Q: What does ML-r2SCAN give for Mg2Pt3Cu2 in Amm2?
A: The phonon-limited resistivity at 300 K is 7.2 μΩ cm.

Task: estimate the ML-r²SCAN+rVV10 result for amorphous B49Ni45C6 at 1.925 g/cm³ (remark: a learned potential made the glass).
Answer: Young's modulus 170 GPa